According to ML-r2SCAN+rVV10 with HSE06 band edges, Pm-3m YZn(100) on Fd-3m CoCr2O4(110), fit 2 (remark: this method failed a lab check) has an n-SBH of 1.50 eV.
According to ML-r2SCAN+rVV10 with HSE06 band edges, Ti3O(0001) on top of Cs2P3(001) (remark: this method failed a lab check) has an n-SBH of 1.39 eV.
At the ML-r2SCAN+rVV10 with HSE06 band edges level, V(111) on top of PbS(100) (remark: this method failed a lab check) shows an n-SBH of -0.03 eV.
At the ML-r2SCAN+rVV10 with HSE06 band edges level, TaSb2(001) on top of AlInN2(110) [wurtzite (10-10)] (remark: this method failed a lab check) shows an n-SBH of 0.17 eV.